{"compound": "RbMgPO4", "space_group": "Pna21", "method": "ML-r²SCAN", "ΔH_f [eV/atom]": -2.72}
{"compound": "KTlCeF6", "space_group": "P-31c", "method": "ML-r²SCAN+rVV10", "ΔH_f [eV/atom]": -3.33}
{"compound": "CaLaAlTiO6", "space_group": "Pc", "method": "ML-r²SCAN", "ΔH_f [eV/atom]": -3.53}
{"compound": "Mn2Be6Sn", "space_group": "P-3m1", "method": "ML-r²SCAN", "ΔH_f [eV/atom]": -0.03}